Estimates from a network trained on simulations for known or invented materials:

We ran ML-r²SCAN+U and HSE06 on Be4V2O9 in C2/c and found that its static dielectric constant ε0 is 7.3.